tetragonal InZrIr2 (space group P4/mmm, tetragonal) was studied in ML-r²SCAN, where its ρλ equals 13.5 ×10⁻¹⁶ Ω m².
Within ML-r²SCAN+U, monoclinic Ba5Sr9Mn11O35 (space group P2/m, monoclinic) is found to have a bulk modulus (K) of 151 GPa.